Estimated by a model fitted to DFT

HfSiO4(100) deposited on Sm2O2Te(101)
functional: ML-r2SCAN+rVV10
work per unit area to separate the interface into two free surfaces: 1.12 J/m2

ZrW2(100) deposited on Ir2Si(100)
functional: ML-r2SCAN+rVV10
work per unit area to separate the interface into two free surfaces: 6.17 J/m2

Ti2InN(0001) deposited on SrF2(111)
functional: ML-r2SCAN+rVV10
remark: this method failed a lab check: work of separation
work per unit area to separate the interface into two free surfaces: 0.7 J/m2

TmTl(110) deposited on B6P(01-12)
functional: ML-r2SCAN+rVV10
remark: this method failed a lab check: work of separation
work per unit area to separate the interface into two free surfaces: 2.7 J/m2

Ti6Ge5(011) deposited on Ag(110)
functional: ML-r2SCAN+rVV10
work per unit area to separate the interface into two free surfaces: 2.39 J/m2

YbIn(100) deposited on ZrCoBi(100)
functional: ML-r2SCAN+rVV10
remark: this method failed a lab check: work of separation
work per unit area to separate the interface into two free surfaces: 2.06 J/m2

BaO(100) deposited on CaF2(111)
functional: ML-r2SCAN+rVV10
work per unit area to separate the interface into two free surfaces: 0.31 J/m2

Fm-3m Pd(111) on P213 RuGe(100)
functional: ML-r2SCAN+rVV10
remark: this method failed a lab check: work of separation
work per unit area to separate the interface into two free surfaces: 3.45 J/m2

Co2B(110) deposited on VB(010)
functional: ML-r2SCAN+rVV10
work per unit area to separate the interface into two free surfaces: 5.92 J/m2

Sn(100) on Li2O(110) (antifluorite structure)
functional: ML-r2SCAN+rVV10
remark: this method failed a lab check: a work of adhesion's change between two substrates
reversible work per unit area to separate the interface into two free surfaces: 0.68 J/m2

PrHg(100) deposited on LaMg3(110)
functional: ML-r2SCAN+rVV10
work per unit area to separate the interface into two free surfaces: 1.8 J/m2

Au(100) deposited on TlSbTe2(10-14)
functional: ML-r2SCAN+rVV10
remark: this method failed a lab check: work of separation
work per unit area to separate the interface into two free surfaces: 1.27 J/m2

NaHoS2(10-14) deposited on t-HfO2(001)
functional: ML-r2SCAN+rVV10
work per unit area to separate the interface into two free surfaces: 0.74 J/m2

Na(110) in contact with PtCoO2(01−12)
functional: ML-r2SCAN+rVV10
remark: this method has passed no lab check, and failed one on pairs that react
reversible work per unit area to separate the interface into two free surfaces: 1.54 J/m2

Cmcm LaRh(010) on P63/mmc Ti2AlN(10-10)
functional: ML-r2SCAN+rVV10
work per unit area to separate the interface into two free surfaces: 1.53 J/m2

Fm-3m Pt(100) on Pm-3m FeNi3(100)
functional: ML-r2SCAN+rVV10
work per unit area to separate the interface into two free surfaces: 5.33 J/m2